These calculated values have been blurred a little, so none is exact

When the W_Hf substitutional defect as a nearest neighbour of an interstitial H atom in HfZrO4 (Pc) (an ordered alloy) is calculated with approximate HSE06, the thermodynamic charge transition level (+3/+2) from the valence band is 2.72 eV.

We ran approximate HSE06 on a Be_i interstitial beside a Mn atom occupying a Ga site in wurtzite GaN and found that its +2/+1 level relative to the VBM is 0.87 eV.

We ran approximate HSE06 on a nearest-neighbor pair of a potassium interstitial and a Hf_Si substitution in α-quartz SiO2 (remark: the host may rearrange around Hf_Si–K_i(-1); the host may rearrange around K_i(-1)) and found that its complex binding energy for total charge -1 is 0.49 eV.

We ran approximate r2SCAN on Ge migration by the interstitial mechanism in TiO2 (P42/mnm) (rutile, charge +4) (remark: The test that the top is a first-order saddle didn't settle) and found that its migration enthalpy (along [0 0 1]) is 0.15 eV.

When the In_Ga-O_As pair in zinc-blende GaAs is calculated with approximate HSE06, the binding energy in the neutral charge state is 0.12 eV.

We ran approximate HSE06 on the nearest-neighbour configuration of the Al-on-Si substitution and the Hf-on-Si substitution in beta-Si3N4 (remark: some electrons of Al_Si–Hf_Si(-2) may be the host's own) and found that its transition level above valence band (-1/-2) is 5.48 eV.

When Fe on interstitial sites, q = +3 in HfO2 (polar orthorhombic, unpaired electrons: 1) is calculated with approximate r2SCAN (remark: If the spin changes on the way, to 5 unpaired electrons, the barrier in r2SCAN could be as low as 2.20 eV; If the spin changes on the way, to 5 unpaired electrons, the barrier in HSE06 could be as low as 2.04 eV; If the spin changes on the way, to 3 unpaired electrons, the barrier in r2SCAN in the smaller cell could be as low as 2.30 eV), the migration barrier (along [0 0 1]) is 2.87 eV.

When the -2 state of C on interstitial sites in Al2O3 (R-3c) (corundum) is calculated with approximate r2SCAN, the migration energy (in all three dimensions) is 2.61 eV.